Crystal; Space group; System; Functional; Surface formation energy [J/m^2]
Sc2GaAs; #166; (01-15) slab; ML-r²SCAN; 0.9